# Properties predicted by machine learning for real and hypothetical materials

Ga2GeSe4 (001) (Cccm, No. 66), from the bulk band edges by ML-r2SCAN+rVV10 => ionisation energy 5.42 eV